Output of a DFT surrogate for known or invented materials (not simulated directly)

Q: What does ML-r2SCAN give for a dilute Cu solute in Ir in Fm-3m?
A: The heat of solution from its element is 0.5 eV.

Task: estimate the ML-r2SCAN+U result for Mn2FeO3 in C2/m, No. 12.
Answer: estimated band gap 1.7 eV

Q: What does ML-r2SCAN+U+rVV10 give for Li2SnV3O8 in P1?
A: The shear modulus is 64 GPa.

Q: What does ML-r2SCAN give for a-SiO2/(Pr,Tl)O_x/a-HfO2 (Pr:Tl = 75:25 in the interlayer) (remark: a learned potential made the glass; this method failed a lab check; the HfO2 is largely crystalline)?
A: The threshold shift is -0.76 V.

Q: What does ML-r2SCAN give for PuS in Fm-3m, No. 225?
A: The bulk modulus is 78 GPa.

Task: estimate the ML-r2SCAN+rVV10 with HSE06 band edges result for the tetragonal Nb3B2(110)/orthorhombic FeP2(010) interface (remark: this method failed a lab check).
Answer: electron barrier 0.3 eV

Task: estimate the ML-r2SCAN+rVV10 with HSE06 band edges result for the hexagonal MoTe2(0001)/zircon-type HfSiO4(100) interface.
Answer: valence offset (film less substrate) 3.9 eV

Task: estimate the ML-r2SCAN result for Y2Mg4NiPt in Amm2, No. 38.
Answer: shear modulus 29 GPa